# Properties predicted by machine learning for known or invented materials (not calculations)

Calculations on Fm-3m SrS(100) on Fm-3m Mg2Ge(111) with ML-r2SCAN+rVV10 (remark: this method failed a lab check) yield a work of separation of 0.7 J/m². Calculations on Ta2Ru3Sb2 [R3m] with ML-r²SCAN yield a shear modulus of 86 GPa. Calculations on the tungsten disilicide (101) (molybdenum disilicide type)–magnesium (0001) interface with ML-r2SCAN+rVV10 (remark: this method failed a lab check) yield a work of separation of 2.1 J/m². With ML-r²SCAN, we obtain for Ni3Zr on a hafnium oxide substrate (remark: a learned potential made the glass; this method failed a lab check) an effective work function of 3.9 eV.